compound, symmetry, system, theory, remark, transition level above valence band (+1/0) [eV]
indium monoselenide (InSe), P6₃/mmc, antimony atom occupying a selenium lattice site (Sb_Se), ML-r2SCAN+rVV10 with HSE06 band edges, further charges may be stable, 0.01
La2Ti2O7, C2/m, Cr on La's site, ML-r2SCAN with HSE06 band edges, further charges may be stable, 2.54
MgAl2Se4, Fd-3m, Se on Mg's site, ML-DFT-HSE06, further charges may be stable, 0.81
WY₆O₁₂, R3̄, interstitial hydrogen atom (Hᵢ), ML-DFT-HSE06, further charges may be stable, 3.51
copper tungsten sulfide (Cu₂WS₄), I4̄2m, uranium atom occupying a copper lattice site (U_Cu), ML-DFT-HSE06, further charges may be stable, 1.67
ScSO₅H, R3m, nitrogen atom occupying an oxygen lattice site (N_O), ML-r2SCAN with HSE06 band edges, further charges may be stable, 1.77
BaAl2HfO6, C2, interstitial H, ML-r2SCAN with HSE06 band edges, further charges may be stable, 4.18
lutetium niobate (LuNbO₄), P2/c, hafnium atom occupying a lutetium lattice site (Hf_Lu), ML-DFT-HSE06, further charges may be stable, 4.22